ML-r2SCAN+U and HSE06 predicts that AlCo7Ni3F23 (space group #12) has a static dielectric constant of 5.6.
ML-r2SCAN gives Tb4N2S3 (space group #12) a static dielectric constant of 15.
ML-r2SCAN predicts that Li3IrH6 (space group #229) has a static dielectric constant of 14.
ML-r2SCAN and r2SCAN+rVV10 gives CaMgAs4P4 (space group #36) a static dielectric constant of 15.
ML-r2SCAN gives Mg4ZrS5 (space group P63/mmc) a static dielectric constant of 18.
ML-r2SCAN+U, with HSE06's ε∞ gives ErYSeO6 (space group #19) a static dielectric constant of 13.
ML-HSEsol gives TlAlTe2 (space group #122) a static dielectric constant of 20.
ML-r2SCAN gives LiCaIrH6 (space group #216) a static dielectric constant of 11.
ML-r2SCAN and HSE06 gives SeMnIn4S8 (space group C2) a static dielectric constant of 12.
ML-r2SCAN gives SrGeTeO6 (space group #163) a static dielectric constant of 9.
ML-r2SCAN+rVV10 gives MnAs2S4 (space group #12) a static dielectric constant of 27.
ML-r2SCAN and r2SCAN+rVV10 predicts that PTeBr (space group #145) has a static dielectric constant of 11.